Ca₆ZrS₈ (Fm-3m, no. 225) by ML-r²SCAN => hole mass 1.1 m_e
C13H10N4O (P-1) by ML-r2SCAN+rVV10 => hole mass 7 m_e
C11H6ClMnO4S (P-1) by ML-r2SCAN+rVV10 => hole mass 20 m_e
Ba3V2Re3P4O24 (P-1) by ML-r²SCAN => hole mass 12 m_e